Sr2ZnNSb in #147, Sb_N center, at the defect's most favorable μ limit; ML-r²SCAN+rVV10 with HSE06 band edges (remark: further charges may be stable); E_form (E_F at midgap) 3.0 eV
IrPS in #198, Cl_S center, at the defect's most favorable μ limit; ML-r²SCAN with HSE06 band edges (remark: further charges may be stable); E_form (E_F at midgap) 1.4 eV
calcium tin oxide Ca2SnO4 in #55, P_O center, at the defect's most favorable μ limit; ML-r²SCAN with HSE06 band edges (remark: further charges may be stable); E_form (E_F at midgap) 4.5 eV
CuInS2 in P-4m2, Hg on In's site, in the growth that favours it most; ML-r²SCAN with HSE06 band edges (remark: further charges may be stable); E_form (E_F at midgap) 0.4 eV
magnesium manganese oxide MgMn7O8 in #8, V_O center, at the defect's most favorable μ limit; ML-r²SCAN with HSE06 band edges (remark: further charges may be stable); E_form (E_F at midgap) 1.2 eV
TaNbO4 in C2/m, interstitial Si; an ML model of the study of a defect (r²SCAN, against HSE06's band edges) (remark: further charges may be stable); defect formation energy (DFE) with E_F at the center of the band gap, under defect-favoring growth conditions 3.6 eV
potassium thallium oxide KTlO2 in #166, Cl_O center, at the defect's most favorable μ limit; ML-r²SCAN with HSE06 band edges (remark: further charges may be stable); E_form (E_F at midgap) 1.4 eV
AgCuCdSiS4 in #82, Na_Cd center, at the defect's most favorable μ limit; ML-r²SCAN with HSE06 band edges (remark: further charges may be stable); E_form (E_F at midgap) 0.1 eV
AgInTeSe in Cc, Se on Te's site, in the growth that favours it most; ML-r²SCAN+rVV10 with HSE06 band edges (remark: further charges may be stable); E_form (E_F at midgap) 0.0 eV
Bi3AlSn2Se8 in C2/m, Bi vacancy, in the growth that favours it most; ML-r²SCAN+rVV10 with HSE06 band edges (remark: further charges may be stable); E_form (E_F at midgap) 0.8 eV
chalcopyrite In0.5Ga0.5As, Mg_In center, at the defect's most favorable μ limit; ML-r²SCAN+rVV10 with HSE06 band edges (remark: further charges may be stable); E_form (E_F at midgap) 0.4 eV
Li3Zn2SbO6 in C2/m, Co on Li's site, in the growth that favours it most; ML-r²SCAN with HSE06 band edges (remark: further charges may be stable); E_form (E_F at midgap) 0.4 eV